Estimates for ideal, clean interfaces

compound  theory  work per unit area to separate the interface into two free surfaces [J m-2]
α-V2C(010) on a monoclinic TaSe3(001) substrate  ML-predicted r2SCAN+rVV10  2.19